# Estimates from a network trained on simulations for possibly hypothetical materials (not first-principles results)

At the ML-r2SCAN+rVV10 with HSE06 band edges level, In(101) deposited on Li₂CO₃(001) shows an n-type barrier height of 3.33 eV.

At the ML-r2SCAN+rVV10 with HSE06 band edges level, Bi(0001) deposited on baddeleyite-structured ZrO₂(111) shows an n-type barrier height of 1.42 eV.

At the ML-r2SCAN+rVV10 with HSE06 band edges level, Pd(001) on ThO2(111) (fluorite structure) shows an n-type barrier height of 3.06 eV.

According to ML-r2SCAN+rVV10 with HSE06 band edges, RuAl(110) on Y2O3(110) (bixbyite structure) has an n-type barrier height of 2.31 eV.

At the ML-r2SCAN+rVV10 with HSE06 band edges level, Re(0001) deposited on Sn-terminated SrSnO₃(010) shows an n-type barrier height of 0.72 eV.

According to ML-r2SCAN+rVV10 with HSE06 band edges, Ir(111) deposited on MgWO₄(1̄11) has an n-type barrier height of 1.30 eV.

According to ML-r2SCAN+rVV10 with HSE06 band edges, Mg(0001) deposited on PbO(001) has an n-type barrier height of 0.79 eV.

At the ML-r2SCAN+rVV10 with HSE06 band edges level, Ru(0001) deposited on 4H-structured SiC(112̄0) shows an n-type barrier height of 1.61 eV.

According to ML-r2SCAN+rVV10 with HSE06 band edges, Cu(111) deposited on SrHfO₃(001) has an n-type barrier height of 2.14 eV.

At the ML-r2SCAN+rVV10 with HSE06 band edges level, RuAl(110) deposited on corundum-structured Ga₂O₃(112̄0) shows an n-type barrier height of 0.64 eV.

According to ML-r2SCAN+rVV10 with HSE06 band edges, RuAl(110) deposited on BeO(101̄0) has an n-type barrier height of 5.29 eV.

According to ML-r2SCAN+rVV10 with HSE06 band edges, CoAl(110) deposited on CeO₂(111) has an n-type barrier height of 0.74 eV.

According to ML-r2SCAN+rVV10 with HSE06 band edges, TiN(001) deposited on Pb-terminated PbTiO₃(100) has an n-type barrier height of 0.48 eV.

At the ML-r2SCAN+rVV10 with HSE06 band edges level, La(111) deposited on LiGaO₂(010) shows an n-type barrier height of 0.71 eV.

At the ML-r2SCAN+rVV10 with HSE06 band edges level, Cd(0001) deposited on LaGaO₃(010) shows an n-type barrier height of 2.43 eV.

According to ML-r2SCAN+rVV10 with HSE06 band edges, NiAl(110) deposited on BeO(101̄0) has an n-type barrier height of 5.12 eV.